Machine-learning estimates, not calculations

Compound & Method & Remark & Work of separation W$_{sep}$ [J/m^2] \\
\hline
hexagonal Co (10$\bar{1}$0)/CaAgAs (10$\bar{1}$0) stack & estimated r2SCAN+rVV10 & this method failed a lab check: work of separation & 2.4 \\